{"formula": "Y2Mn3Al", "sg": "P63/mmc", "xc": "ML-r²SCAN", "longitudinal acoustic velocity [km/s]": 5.0}